ML-r²SCAN+rVV10 with HSE06 band edges gives Y on Ce's site in CeGdS3 (space group Pnma) (remark: further charges may be stable) a (+/0) CTL above the VBM of 1.09 eV.
ML-HSE06 with spin–orbit coupling gives the InAlAs (In content 50%)/AlAsSb (Sb content 75%) heterojunction on In0.55Ga0.45As(110) (remark: this method failed a lab check) a conduction band offset (AlAs0.25Sb0.75 relative to In0.5Al0.5As) of 0.29 eV.